Estimated by a model fitted to DFT

cubic Y2O3 in Ia-3, complex of chlorine replacing an oxygen atom and a V_O vacancy by estimated HSE06 (remark: shallow levels aren't counted) => (+3/+2) level measured from the valence band maximum 3.03 eV
bulk hexagonal BN, Na_i-Ni_i complex by estimated HSE06 => neutral binding energy 1.6 eV
α-quartz SiO2 in P3221, nearest-neighbor pair of interstitial O and Mg substituting for Si by surrogate HSE06 (remark: shallow levels aren't counted) => thermodynamic charge transition level (-2/-4) from the valence band 5.87 eV
hexagonal GaN, 1NN complex of the C interstitial with a single C atom replacing N by estimated HSE06 => neutral complex dissociation energy 2.76 eV
SiC, Ta on interstitial sites with charge +3, 4H by surrogate r2SCAN => rate-limiting migration barrier 2.27 eV
wurtzite BeO, extra, interstitial C atom beside a F_O substitution by surrogate HSE06 => fixed-charge binding energy for F_O(+1) + C_i(0) → F_O–C_i(+1) 1.05 eV
monoclinic HfO2, first-neighbour pair formed by Sn on the Hf sublattice and one P atom in place of a host Hf atom by ML-estimated HSE06 => fixed-charge binding energy (q = -1) 0.27 eV
theta-Al2O3, Be_Al-P_Al pair by surrogate HSE06 (remark: shallow levels aren't counted) => +1/-1 thermodynamic level (from VBM) 4.84 eV
zinc-blende BAs, complex of Al substituting for B and an O atom occupying an As site by surrogate HSE06 => binding energy evaluated at the conduction band's bottom 1.51 eV
silicon, Pt occupying one Si site immediately neighbouring Cl at an interstitial site by ML-estimated HSE06 (remark: shallow levels aren't counted) => depth of the +1/0 level below the CBM 0.56 eV
β-Si3N4 in P63/m, N vacancy beside S at a N site by ML-predicted HSE06 (remark: shallow levels aren't counted) => transition level above valence band (0/-1) 4.29 eV
rock-salt MgO, complex of Re at a Mg site and a Cl_i interstitial by ML-HSE06 => binding energy (positive if they attract) (Re_Mg(+1) + Cl_i(-1) → Re_Mg–Cl_i(0)) 1.2 eV
beta-Ga2O3 in C2/m, Ba on Ga's site next to N on O's site by ML-estimated HSE06 (remark: shallow levels aren't counted) => location of ε(+2/+1) above the valence band edge 1.7 eV
2H-WSe2, nearest-neighbor pair of the selenium vacancy and a La_W substitution by ML-HSE06 => binding energy (attraction positive) for La_W(+1) + v_Se(0) → La_W–v_Se(+1) 1.48 eV
Hf0.5Zr0.5O2 in hafnia's polar orthorhombic form, with Hf and Zr in alternate (001) planes, B on Hf's site next to Fe on Hf's site by ML-predicted HSE06 => stabilization energy of the pair in B_Hf(+2) + Fe_Hf(+1) → B_Hf–Fe_Hf(+3) 0.34 eV
zinc-blende GaAs, first-neighbour pair formed by substitutional Ti on the Ga site and substitutional S on the As site by ML-HSE06 => binding energy (positive if they attract) (Fermi level at the valence band's top) -0.37 eV
tetragonal ZrO2, Mn on interstitial sites carrying total charge 0 by surrogate r2SCAN => migration barrier 1.6 eV
2H-MoS$_2$, vanadium interstitial defect paired with a S-on-Mo antisite by surrogate HSE06 => binding energy (positive if they attract) (S_Mo(-1) + vanadium_i(+2) → S_Mo–vanadium_i(+1)) 2.09 eV
B4 ZnO, S_O-Sn_Zn complex by ML-HSE06 (remark: shallow levels aren't counted) => ε(+2/+1) above the valence band maximum 2.37 eV
zinc-blende ZnS, Be replacing a Zn atom next to substitutional Cl on the S sublattice by ML-estimated HSE06 => E_B (neutral) 0.2 eV
Ge, Fe in interstitial configuration, q = +2, diamond-cubic by ML-predicted r2SCAN => activation energy for migration 0.43 eV
wurtzite AlN in P63mc, interstitial K atom immediately neighbouring an interstitial K atom by ML-HSE06 => binding energy (positive if they attract) (between neutral defects) 1.4 eV
SrTiO3 in I4/mcm, rhenium migration by the interstitial mechanism, tetragonal, charge +3 by surrogate r2SCAN => migration barrier 2.1 eV
GeO2 in P42/mnm, Mn migration by the interstitial mechanism, rutile, charge +1 by ML-HSE06 => rate-limiting migration barrier 0.88 eV